Properties predicted by machine learning (not calculations):

We ran ML-DFT-r2SCAN on Hf2In4Ga [P4/mbm] and found that its plasma frequency ωp is 3.8 eV.